Estimated by a model fitted to DFT

We ran ML-HSE06 on the Si_Al–B_Al center in corundum (Al2O3) (remark: shallow levels aren't counted) and found that its (2+/+) defect level above the top of the valence band is 0.5 eV.